Machine-learning estimates, not calculations

When tetragonal TiH2 (101) grown on orthorhombic Sr2Si (100) is calculated with ML-predicted r²SCAN+rVV10 (remark: this method failed a lab check: work of separation), the work of separation W_sep is 0.78 J/m^2.

We ran ML-predicted r²SCAN+rVV10 on CsCl-type ThTe (110) grown on cubic Ti2C (110) and found that its work of separation W_sep is 2.52 J/m^2.